1. Lu7In2Te2 (No. 44), In_Te + Te_In antisite pair, charge: 0: ML-r2SCAN energy to exchange two nearby atoms 0.7 eV
2. Ca2BiN4 (No. 14), Ca_Bi + Bi_Ca antisite pair, charge: 0: ML-r2SCAN energy to exchange two nearby atoms 1.8 eV
3. Nb6MnAs2 (No. 189), As_Nb + Nb_As antisite pair, charge: 0: ML-r2SCAN energy to exchange two nearby atoms 2.7 eV
4. KGdGe2O6 (No. 15), Ge_K + K_Ge antisite pair, charge: 0: ML-r2SCAN energy to exchange two nearby atoms 4.6 eV
5. Ge2SiTe4 (P21/c), Ge and Si on each other's sites, charge: 0: ML-r²SCAN+rVV10 energy to exchange two nearby atoms 0.5 eV
6. Er3ZnN (No. 62), Er_Zn + Zn_Er antisite pair, charge: 0: ML-r2SCAN energy to exchange two nearby atoms 4.6 eV
7. SrZnSnBi (No. 139), Bi_Sn + Sn_Bi antisite pair, charge: 0: ML-r2SCAN energy to exchange two nearby atoms 0.2 eV
8. Mg3Cu2Ga9 (Immm), Ga and Cu on each other's sites, charge: 0: ML-r2SCAN energy to exchange two nearby atoms 0.2 eV
9. ordered In0.8Al0.2Sb (No. 160), Al_In + In_Al antisite pair, charge: 0: ML-r²SCAN+rVV10 energy to exchange two nearby atoms -0.1 eV
10. Ba3YIr8 (No. 160), Ba_Y + Y_Ba antisite pair, charge: 0: ML-r2SCAN energy to exchange two nearby atoms 0.0 eV
11. Sc2TeSe2 (No. 166), Sc_Te + Te_Sc antisite pair, charge: 0: ML-r²SCAN+rVV10 energy to exchange two nearby atoms 6.6 eV
12. PtNb3Se6 (No. 182), Nb_Pt + Pt_Nb antisite pair, charge: 0: ML-r2SCAN energy to exchange two nearby atoms 1.8 eV
13. Al3Si (No. 140), Al_Si + Si_Al antisite pair, charge: 0: ML-r2SCAN energy to exchange two nearby atoms 0.4 eV
14. Ba2MgAs2 (No. 72), Ba_Mg + Mg_Ba antisite pair, charge: 0: ML-r²SCAN+rVV10 energy to exchange two nearby atoms 2.7 eV
15. Ru9Zr7Sb8 (Fm-3m), Ru and Zr on each other's sites, charge: 0: ML-r2SCAN energy to exchange two nearby atoms 2.6 eV
16. MgP2 (No. 92), P_Mg + Mg_P antisite pair, charge: 0: ML-r2SCAN energy to exchange two nearby atoms 2.8 eV